Machine-learning estimates (not calculations)

Formula  Method  Remark  Interface separation energy [J/m^2]
Ti-ended TiB2(0001) covered by Ag(111)  ML-r2SCAN+rVV10  this method failed a lab check  3.38